ThSiO4 (space group No. 141) by ML-r2SCAN shifted to the HSE06 gap -> refractive index perpendicular to the c axis at 589 nm 1.84
Ga2SnPt5 (space group No. 65) by ML-r2SCAN -> elastic constant C44 56.9 GPa
Ag3K7As4 (space group No. 16) by ML-HSE06 -> ρ_calc 3.45 g cm⁻³
Ti3Sm2BaO10 (space group No. 63) by ML-r2SCAN -> electron effective mass along the c axis 1.19 m_e